| compound | symmetry | system | functional | surface energy σ [J/m^2] |
|---|---|---|---|---|
| orthorhombic Ho3ZrN4 (holmium zirconium nitride) | No. 65 | (151)-oriented surface | ML-r²SCAN | 1.33 |
| orthorhombic La4Zn5Si2Mo2Pt(101) slab | No. 44 | - | ML-r²SCAN | 1.16 |
| tetragonal intermetallic RuIr3(110) slab | No. 139 | - | ML-r²SCAN | 3.18 |
| cubic La3TlC (lanthanum thallium carbide) | No. 221 | (321)-oriented surface | ML-r²SCAN | 0.86 |